Surrogate-model predictions

1. theta-Al2O3 in C2/m, pair made of Li incorporated on the Al sublattice and Mg incorporated on the Al sublattice: estimated HSE06 hybrid DFT association energy for (Li(Al)-Mg(Al))²⁻ from Li(Al)⁻ + Mg(Al)⁻ (> 0 is attractive) -0.24 eV
2. Si, pair made of a substitutional Pd atom and a substitutional Pt atom: ML-HSE06 hybrid DFT association energy for Fermi energy at mid-gap (> 0 is attractive) 1.22 eV
3. GaN, pair made of In incorporated on the Ga sublattice and Te incorporated on the N sublattice: ML-predicted HSE06 hybrid DFT association energy for neutral pair from neutral constituents (> 0 is attractive) -0.1 eV
4. monoclinic ZrO2, pair made of Cl incorporated on the O sublattice and In incorporated on the Zr sublattice: surrogate HSE06 hybrid DFT association energy for neutral pair from neutral constituents (> 0 is attractive) 5.14 eV
5. HfZrO4 in Pc, B on Hf's site next to Mg on Hf's site, an ordered alloy: ML-estimated HSE06 hybrid DFT association energy for (B(Hf)-Mg(Hf))³⁻ from B(Hf)⁻ + Mg(Hf)²⁻ (> 0 is attractive) 0.08 eV
6. m-HfO2, pair made of Al incorporated on the Hf sublattice and Mo incorporated on the Hf sublattice: ML-predicted HSE06 hybrid DFT association energy for Fermi energy at mid-gap (> 0 is attractive) 0.49 eV
7. bixbyite In2O3, pair made of N incorporated on the O sublattice and Y incorporated on the In sublattice: estimated HSE06 hybrid DFT association energy for (N(O)-Y(In))⁰ from N(O)⁰ + Y(In)⁰ (> 0 is attractive) -0.2 eV
8. β-Ga2O3 in C2/m, pair made of La incorporated on the Ga sublattice and Si incorporated on the Ga sublattice: ML-predicted HSE06 hybrid DFT association energy for (La(Ga)-Si(Ga))²⁺ from La(Ga)⁺ + Si(Ga)⁺ (> 0 is attractive) -0.05 eV
9. 3C-SiC in F-43m, O on C's site next to Pd on Si's site: ML-HSE06 hybrid DFT association energy for neutral pair from neutral constituents (> 0 is attractive) 4.52 eV
10. alpha-quartz SiO2 in P3221, interstitial Be next to interstitial Na: surrogate HSE06 hybrid DFT association energy for (Be(i)-Na(i))³⁺ from Be(i)²⁺ + Na(i)⁺ (> 0 is attractive) -1.64 eV
11. rutile TiO2, pair made of B incorporated on the Ti sublattice and Na incorporated on the Ti sublattice: ML-HSE06 hybrid DFT association energy for neutral pair from neutral constituents (> 0 is attractive) 1.4 eV
12. AlN, pair made of a N-site vacancy and K at an interstitial site: ML-estimated HSE06 hybrid DFT association energy for neutral pair from neutral constituents (> 0 is attractive) 2.94 eV
13. ZnSe, pair made of Ge incorporated on the Zn sublattice and a Zn-site vacancy: estimated HSE06 hybrid DFT association energy for (Ge(Zn)-V(Zn))²⁻ from Ge(Zn)⁰ + V(Zn)²⁻ (> 0 is attractive) 0.29 eV
14. beta-Si3N4, pair made of Mg incorporated on the Si sublattice and S incorporated on the N sublattice: ML-predicted HSE06 hybrid DFT association energy for Fermi energy at mid-gap (> 0 is attractive) 1.84 eV
15. h-BN in P63/mmc, pair made of C incorporated on the N sublattice and Nb incorporated on the B sublattice: estimated HSE06 hybrid DFT association energy for (C(N)-Nb(B))⁻ from C(N)⁻ + Nb(B)⁰ (> 0 is attractive) 0.69 eV
16. cubic Sc2O3, pair made of C incorporated on the Sc sublattice and Si incorporated on the Sc sublattice: ML-HSE06 hybrid DFT association energy for (C(Sc)-Si(Sc))⁰ from C(Sc)⁻ + Si(Sc)⁺ (> 0 is attractive) 1.29 eV
17. ceria (CeO2), pair made of Ta incorporated on the Ce sublattice and Zn incorporated on the Ce sublattice: ML-predicted HSE06 hybrid DFT association energy for (Ta(Ce)-Zn(Ce))³⁺ from Ta(Ce)²⁺ + Zn(Ce)⁺ (> 0 is attractive) 0.4 eV
18. 2H-MoS2 in P63/mmc, Te on S's site next to a vacancy of Mo: ML-estimated HSE06 hybrid DFT association energy for Fermi energy at the conduction band edge (> 0 is attractive) 1.16 eV
19. Ge, pair made of C at an interstitial site and O at an interstitial site: surrogate HSE06 hybrid DFT association energy for (C(i)-O(i))⁰ from C(i)⁰ + O(i)⁰ (> 0 is attractive) 1.26 eV
20. InGaZnO4 in P2/m, P on Ga's site next to Sc on Ga's site, an ordered alloy: ML-HSE06 hybrid DFT association energy for Fermi energy at the valence band edge (> 0 is attractive) 0.18 eV
21. A-La2O3, pair made of Hf incorporated on the La sublattice and S incorporated on the O sublattice: ML-predicted HSE06 hybrid DFT association energy for neutral pair from neutral constituents (> 0 is attractive) 0.66 eV
22. tetragonal rutile SnO2, pair made of Na incorporated on the Sn sublattice and H at an interstitial site: ML-predicted HSE06 hybrid DFT association energy for Fermi energy at the conduction band edge (> 0 is attractive) 2.01 eV
23. ZnO, pair made of Sc incorporated on the Zn sublattice and a native Zn interstitial: ML-HSE06 hybrid DFT association energy for (Sc(Zn)-Zn(i))³⁺ from Sc(Zn)⁺ + Zn(i)²⁺ (> 0 is attractive) -0.93 eV
24. GaAs, pair made of Be incorporated on the Ga sublattice and Hf incorporated on the Ga sublattice: surrogate HSE06 hybrid DFT association energy for neutral pair from neutral constituents (> 0 is attractive) 1.67 eV